# A fitted model's guesses for materials that may not exist (not first-principles results)

formula	symmetry	case	method	energy of occupied surface states above the valence band maximum [eV]
TiO2	Fm-3m, #225	(331) slab	ML-r2SCAN meta-GGA	0.188
spinel ZnCo2S4	-	(100) slab	ML-r2SCAN meta-GGA	0.543